Compound & Symmetry & Case & Method & Remark & Result \\
\hline
La$_{2}$O$_{2}$Se(01$\bar{1}$1) [P$\bar{3}$m1]/CdS(110) [F$\bar{4}$3m] interface & - & - & ML-r²SCAN+rVV10 with HSE06 band edges & - & valence offset (film less substrate) 0.41 eV \\
C$_{14}$H$_{10}$O$_{8}$ & C2/c & - & ML-r²SCAN+rVV10 & - & estimated band gap 2.84 eV \\
Eu$_{2}$Si$_{4}$B$_{4}$C & Pnma & - & ML-r2SCAN & - & bulk modulus 126 GPa \\
Ba$_{24}$Sb$_{12}$W$_{2}$O$_{5}$F$_{14}$ & R$\bar{3}$m & - & ML-r2SCAN & - & electronic permittivity by r2SCAN 6.33 \\
Sn$_{3}$IrCu$_{4}$ & Pm & - & ML-r2SCAN & - & shear modulus 40.6 GPa \\
Ca$_{3}$As$_{2}$S$_{8}$ & P$\bar{3}$m1 & - & ML-HSE06 & - & estimated band gap 1.95 eV \\
CuBeGaSe$_{3}$ & Cm & (51$\bar{2}$) face & ML-r²SCAN+rVV10 & - & ionization energy 5.34 eV \\
Sr$_{6}$Y$_{2}$Al$_{4}$O$_{15}$ & C2 & platinum replacing yttrium (Pt$_\text{Y}$) & ML-r²SCAN with HSE06 band edges & further charges may be stable & transition level above valence band (0/-1) 2.65 eV \\
F-43m CuCl(100) on Pm-3m CsCl(110) & - & - & ML-r²SCAN+rVV10 with HSE06 band edges & - & valence offset (film less substrate) 2.15 eV \\
Ba$_{2}$MgWO$_{6}$ & P2$_{1}$/c & (20$\bar{1}$) face, from the bulk band edges & ML-HSE06 & - & ionization energy 5.07 eV \\
NiTe$_{2}$/1L BiOI contact & - & - & ML-r²SCAN+rVV10 & - & unrelaxed work of separation 0.24 J/m² \\
In$_{0.25}$Al$_{0.125}$Ga$_{0.625}$N/Ga$_{0.375}$Al$_{0.625}$N, coherently strained to (0001)-oriented ZnO & - & - & ML-HSE06 with spin–orbit coupling & this method failed a lab check & hole barrier from the first layer into the second 0.39 eV \\
BaPd$_{2}$S$_{4}$ & P2$_{1}$/m & antimony replacing sulfur (Sb$_\text{S}$) & ML-HSE06 & further charges may be stable & transition level above valence band (+1/0) 0.59 eV \\
Ca2Th3CoPb2 & I-4m2 & - & ML-r2SCAN & - & shear modulus 29.5 GPa \\
TiC$_{2}$N$_{6}$H$_{12}$F$_{6}$ & C2/m & - & ML-r²SCAN+rVV10 & - & electron effective mass 17.4 electron masses \\
BAs(001)–ScPt interface & - & - & ML-r2SCAN & - & interface energy 0.39 J/m² \\
B$_{2}$S$_{3}$ & P$\bar{1}$ & arsenic replacing sulfur (As$_\text{S}$) & ML-DD-RSH-CAM & further charges may be stable & transition level above valence band (0/-1) 2.57 eV \\
Rh(100)/1L phosphorene contact & - & - & ML-r²SCAN+rVV10 & - & unrelaxed work of separation 4.76 J/m² \\
Li$_{5}$PaSn$_{5}$S$_{10}$ & P$\bar{1}$ & migration of the sulfur interstitial, path: the easiest & ML-r²SCAN on a learned potential's paths & - & migration barrier 0.66 eV \\
amorphous Si$_{0.54}$Al$_{0.34}$Ti$_{0.12}$O$_{1.83}$ & - & - & an ML model of a learned potential & - & density 2.45 g/cm³ \\
RbSc$_{2}$S$_{3}$ & P$\bar{3}$m1 & (0001) face & ML-PBEsol & - & surface energy 0.45 J/m² \\
SbPPbO6 & P4/n & - & ML-r²SCAN+rVV10 & - & formation energy -1.88 eV per atom \\
InP/AlAs0.5625Sb0.4375 on GaSb(110) & - & - & ML-HSE06 with spin–orbit coupling & this method failed a lab check & electron barrier from the first layer into the second 0.84 eV \\
InGaP$_{2}$(001)–LaC$_{2}$ interface & - & - & ML-r²SCAN with HSE06 band edges & this method failed a lab check & electron barrier 0.53 eV \\
Al$_{4}$GeSb$_{2}$S & I$\bar{4}$ & temperature: 300 & ML-r²SCAN+rVV10 & - & mean lattice thermal conductivity with one isotope of each element at 300 K by the Boltzmann equation in r2SCAN 17.1 W/(m K) \\
Al(SO4)F & P-1 & (011) surface, from the bulk band edges & ML-r2SCAN & - & ionization energy 10.42 eV \\
Pm-3m NiAl(110) on C2/c Nb2O5(100) & - & - & ML-r²SCAN+rVV10 with HSE06 band edges & this method failed a lab check & electron barrier 0.26 eV \\
Pnma NdBO3(011) on P-3m1 Pr2O3(0001) & - & - & ML-r²SCAN+rVV10 with HSE06 band edges & 4f levels left out & valence offset (film less substrate) -0.48 eV \\
CdZn$_{3}$Te$_{4}$ & P$\bar{4}$3m & fluorine replacing tellurium (F$_\text{Te}$), defect formation energy minimized over growth conditions & ML-r²SCAN+rVV10 with HSE06 band edges & further charges may be stable & formation energy with Fermi level in mid gap 1.75 eV \\
InP & P63mc & N on P's site, in the growth that favours it most & ML-r²SCAN+rVV10 with HSE06 band edges & further charges may be stable & formation energy with Fermi level in mid gap 1.53 eV \\
Ga$_{0.5}$In$_{0.5}$As/AlSb$_{0.875}$As$_{0.125}$, coherently strained to (001)-oriented GaSb & - & - & ML-HSE06 with spin–orbit coupling & this method failed a lab check & electron barrier from the first layer into the second 1.26 eV \\
Pm-3m LuPd(110) on Pm-3m PrHg(111) & - & - & ML-r²SCAN+rVV10 & this method failed a lab check & work of separation 2.07 J/m² \\